Estimates, from a fitted model

For each compound: ML-estimated lattice thermal conductivity κ_L [W/(m K)]; ML-estimated ΔH_f [eV/atom]
FeAl3, 4.45 -0.28
Sr2Ca3As4, 1.75 -1.26
K3GaP2, 1.05 -0.57
rhombohedral ScSi6S8 (R-3), 3.71 -0.80
ReTeSe, 10.1 -0.33
CeAlRe2, 5.9 -0.31
La0.85Ru3.26Co0.74Sb12, 1.57 -0.31
Eu5Al2Sb6, 1.15 -0.99